Machine-learning estimates, not calculations

At the surrogate r2SCAN+rVV10 level, P4/mmm MnIr(110) on I4/mmm WSi2(001) shows an interface separation energy of 4.3 J/m^2. According to surrogate r2SCAN+rVV10, SrTl(110) (Pm-3m) on a Ti(10-10) (P63/mmc) substrate has an interface separation energy of 2.1 J/m^2. At the surrogate r2SCAN+rVV10 level, Ga(010) on Li-ended LiAlO2(101) (γ-LiAlO2 structure) (remark: this method failed a lab check: a work of adhesion's change between two substrates) shows a work of interfacial separation per unit area of 0.6 J/m^2. According to surrogate r2SCAN+rVV10, KO(111) (Cmce) on a Sr2Si(010) (Pnma) substrate has an interface separation energy of 0.6 J/m^2. According to surrogate r2SCAN+rVV10, Nb5Si3(101) (I4/mcm) on a B13C2(01-12) (R-3m) substrate has an interface separation energy of 4.8 J/m^2. At the surrogate r2SCAN+rVV10 level, LiBr(100) (Fm-3m) on a GaN(10-10) (P63mc) substrate shows an interface separation energy of 0.7 J/m^2. According to surrogate r2SCAN+rVV10, Al(100) (Fm-3m) on a HfIr3(100) (Pm-3m) substrate has an interface separation energy of 6.8 J/m^2. At the surrogate r2SCAN+rVV10 level, Zr5Te4(100) (I4/m) on a CaGeN2(110) (I-42d) substrate (remark: this method failed a lab check: work of separation) shows an interface separation energy of 0.7 J/m^2. At the surrogate r2SCAN+rVV10 level, BaNb4O6(001) (P4/mmm) on a BaZrO3(100) (Pm-3m) substrate (remark: this method failed a lab check: work of separation) shows an interface separation energy of 2.7 J/m^2. According to surrogate r2SCAN+rVV10, Nb(110) on W2C(111) (ζ-Fe2N structure) (remark: this method has passed no lab check, and failed one on pairs that react) has a work of interfacial separation per unit area of 4.3 J/m^2. According to surrogate r2SCAN+rVV10, NiAl(110) (Pm-3m) on a Hf3Al3C5(0001) (P63/mmc) substrate has an interface separation energy of 3.1 J/m^2. At the surrogate r2SCAN+rVV10 level, RbYS2(0001) (R-3m) on a MgTe2(110) (Pa-3) substrate shows an interface separation energy of 0.3 J/m^2.